Machine-learning estimates, not calculations

Compound; Symmetry; Case; Theory; Result
HfO2; Pca21, No. 29; substitutional Ta impurity at the Hf site next to a substitutional Mo impurity at the Hf site; ML-HSE06; binding energy of the complex for (Mo_Hf–Ta_Hf) (q = -2) from Mo_Hf (q = -1) + Ta_Hf (q = -1) (energy cost of separating the pair) 0.38 eV
rhombohedral YOF; R-3m, No. 166; interstitial Na diffusion, +1 charge state; ML-HSE06; migration barrier 1.7 eV
alpha-quartz SiO2; -; Na interstitial next to a Li interstitial; ML-estimated HSE06; binding energy of the complex for neutral pair from neutral constituents (energy cost of separating the pair) 3.48 eV
In2O3; Ia-3; Ge migration by the interstitial mechanism, bixbyite, charge +2; ML-r2SCAN; migration barrier 1.39 eV